| Compound | Symmetry | Method | Room-temperature resistivity [μΩ-cm] |
|---|---|---|---|
| InTlAsP | No. 107 | ML-PBEsol with spin–orbit coupling | 50 |
| CrSiSb2Au4 | No. 59 | ML-r²SCAN | 38.7 |
| zirconium boride (Zr3B4) | No. 137 | ML-r²SCAN | 24.2 |
| Ti6CN2 | No. 136 | ML-r²SCAN | 27.3 |
| Ti-Ru compound Ti2Ru | No. 63 | ML-r²SCAN | 18.8 |
| Ta-Nb-Al-Ir compound Ta4Nb3AlIr12 | No. 123 | ML-PBEsol with spin–orbit coupling | 27.4 |
| Zr3InNi6Ge6C2 | I4/mmm | ML-r²SCAN | 53 |
| hafnium gallium nitride (Hf10Ga6N) | No. 160 | ML-r²SCAN | 172 |
| zirconium iron phosphide (Zr2FeP) | No. 99 | ML-r²SCAN | 56 |
| Co2ZrSn | Fm-3m | ML-PBEsol | 30.0 |
| ZrFe6In6 | P6/mmm | ML-PBEsol | 73 |
| LaBiWSe3 | P4/nmm | ML-PBEsol | 45.3 |
| TiInSb | F-43m | ML-r²SCAN | 77 |
| silver cadmium arsenide (AgCd2As6) | No. 24 | ML-PBEsol with spin–orbit coupling | 93 |
| lanthanum iron silicide (LaFe2Si2) | No. 139 | ML-PBEsol | 30.8 |
| Rh26Pt6Al3MgCa6 | No. 1 | ML-r²SCAN | 65 |
| Gd4C2Cl5 | No. 71 | ML-r²SCAN | 146 |
| Ni5AgIn2 | Pbam | ML-r²SCAN | 14.5 |
| Y-Ni-Ga compound Y3Ni3Ga8 | No. 71 | ML-r²SCAN | 40.7 |
| ScFeNiMo3 | Imm2 | ML-r²SCAN | 59 |
| Li-Ga compound Li3Ga2 | No. 166 | ML-r²SCAN | 11.9 |
| strontium cobalt silicide (Sr3Co4Si4) | No. 217 | ML-r²SCAN | 60 |
| Ti3Y5SiSe8S | No. 10 | ML-r²SCAN | 122 |
| scandium gallium nitride (Sc3GaN) | No. 221 | ML-r²SCAN | 22.3 |